Estimated by a model fitted to DFT

With ML-predicted r2SCAN+rVV10, we obtain for Pm-3n Mo3Ge(100) on P-4m2 InGaSb2(100) [zincblende (110)] (remark: this method failed a lab check: work of separation) an interface separation energy of 2.38 J m-2. With ML-predicted r2SCAN+rVV10, we obtain for WC (10-11) [P-6m2] deposited on Mo3Al2C (110) [P4132] an interface separation energy of 4.26 J m-2.